Q: What does ML-r²SCAN give for LiLaPt6B (100) in P4/nmm?
A: The surface energy is 1.60 J/m².